Surrogate-model predictions

compound & theory & remark & interface separation energy [J/m^2] \\
\hline
I4/mcm Cr5B3(001) on F-43m BeSe(110) & surrogate r²SCAN+rVV10 & this method failed a lab check: work of separation & 2.58 \\
Zr₃Si (110)/PrCd (100) junction & surrogate r²SCAN+rVV10 & - & 2.62 \\